rhombohedral Rb2Ba2FeNb3O12 (space group R3m)
functional: ML-r²SCAN+U shifted to the HSE06 gap
ideal solar cell efficiency for a 0.5 μm thick absorber with direct absorption only: 1.1 %

monoclinic Ca3TiTa4O15 (space group Pc)
functional: ML-r²SCAN shifted to the HSE06 gap
ideal solar cell efficiency for a 0.5 μm thick absorber with direct absorption only: 0.1 %

monoclinic K2Li2CeTe4 (space group C2/m)
functional: ML-r²SCAN+rVV10 shifted to the HSE06 gap
ideal solar cell efficiency for a 0.5 μm thick absorber with direct absorption only: 24.7 %

monoclinic KLa2US6 (space group P21/c)
functional: ML-r²SCAN shifted to the HSE06 gap
ideal solar cell efficiency for a 0.5 μm thick absorber with direct absorption only: 3.7 %

monoclinic C12Cl9FOS2 (space group P21)
functional: ML-r²SCAN+rVV10 shifted to the HSE06 gap
ideal solar cell efficiency for a 0.5 μm thick absorber with direct absorption only: 1.2 %

Sr2YF7 (space group P63/mmc)
functional: ML-r²SCAN shifted to the HSE06 gap
ideal solar cell efficiency for a 0.5 μm thick absorber with direct absorption only: 0.0 %

KPbCrCl6 (space group R3m)
functional: ML-r²SCAN shifted to the HSE06 gap + spin-orbit coupling
ideal solar cell efficiency for a 0.5 μm thick absorber with direct absorption only: 1.2 %

triclinic magnesium pyrosulfate (space group P-1)
functional: ML-r²SCAN shifted to the HSE06 gap
ideal solar cell efficiency for a 0.5 μm thick absorber with direct absorption only: 0.0 %